A fitted model's guesses for known or invented materials (not simulated directly)

With ML-r2SCAN+rVV10, we obtain for a Mg(0001) coating on PbWO4(101) (remark: this method failed a lab check) a separation work of 0.57 J/m2. With ML-DFT-r2SCAN, we obtain for C14H14O4 in P2_1, No. 4 an ε_∞ (r2SCAN) of 2.85. With ML-r2SCAN+rVV10, we obtain for Li2Se(110) deposited on Cu2WS4(001) (remark: this method failed a lab check) an ideal work of separation (W_sep) of 0.26 J/m2. With ML-r2SCAN+rVV10, we obtain for graphite/monolayer MoSi2N4 an unrelaxed work of separation W_sep of 0.35 J/m2.